Machine-learning estimates, not calculations

wurtzite AlN (P63mc), complex of In substituting for Al and a Si atom occupying an Al site by ML-estimated HSE06 -> complex binding energy for total charge +1 0.07 eV
monoclinic ZrO2 (P21/c), interstitial O and the Be-on-Zr substitution on neighbouring sites by ML-estimated HSE06 -> binding energy of the +1 complex 1.94 eV